Approximate values from a learned model for real and hypothetical materials (not calculations)

ML-r²SCAN predicts that orthorhombic RhGaSrO4 (Imma) has a hole density of states mass of 2.71 m_e.